Surrogate-model predictions for known or invented materials (not calculations).

| formula | space group | functional | Debye characteristic temperature from the first moment of the phonon spectrum [K] |
|---|---|---|---|
| monoclinic Ba2Zn2AsPO | Cm, monoclinic | ML-r2SCAN | 310 |
| cubic Sr2AgSb | Fm-3m, cubic | ML-r2SCAN+rVV10 | 159 |
| Sc4In2O9 | P-3c1 | ML-r2SCAN | 678 |
| monoclinic K9Zn7SnCl6F21 | Cm, monoclinic | ML-r2SCAN | 399 |
| cubic Sr4SbAs3 | P-43m, cubic | ML-r2SCAN+rVV10 | 213 |
| Ag2CdGeS4 | C2/c | ML-r2SCAN+rVV10 | 342 |
| triclinic Rb2TeCl2F4 | P-1, triclinic | ML-r2SCAN | 334 |
| InNb3O9 | P21 | ML-r2SCAN | 706 |
| huntite-type neodymium gallium borate | - | ML-r2SCAN | 1033 |
| triclinic Ca5SnPo6Ru2Se4 | P1, triclinic | ML-r2SCAN | 229 |
| triclinic Bi2TeS5 | P1, triclinic | ML-r2SCAN+rVV10 | 308 |
| hexagonal Sc3AsSe3 | P6_3/m, hexagonal | ML-r2SCAN+rVV10 | 325 |